Neural-network predictions:

Within ML-r2SCAN, a VPt contact on InAlP2(001) is found to have an interfacial energy of 0.57 J/m2. an Al contact on ZnO(000-1) was studied in ML-r2SCAN, where its interfacial energy equals -5.69 J/m2.